{"compound": "junction between GaAs and Zn0.5625Mg0.4375Se (substrate: GaAs(001))", "method": "ML-HSE06 + spin-orbit coupling", "remark": "this method failed a lab check", "hole barrier from the first layer into the second [eV]": 1.3}
{"compound": "monoclinic V3YCa3Ba3O19", "space_group": "P2/c", "method": "ML-DFT (r2SCAN)", "formation energy [eV per atom]": -2.7}